Machine-learning estimates, not calculations

Calculations on Se on O's site next to interstitial O in α-quartz SiO2 (P3221) with surrogate hybrid DFT (HSE06) (remark: shallow levels aren't counted) yield a (+2/+1) double donor level below the conduction band of 6.94 eV.
With ML-predicted hybrid DFT (HSE06), we obtain for the C_O–Cl_O pair in ZnO (remark: shallow levels aren't counted) a donor ionization energy (+1/0) of 0.91 eV.